# Surrogate-model predictions for materials that may not exist

1. amorphous Al45Sb44Mg11 oxide: ML-HSE06 (remark: a learned potential made the glass) predicted bandgap energy with band tails included 4.04 eV
2. glassy Ta2O5-doped SiO2 (16.3 mol% Ta2O5): ML-r2SCAN (remark: a learned potential made the glass) predicted bandgap energy with band tails included 4.21 eV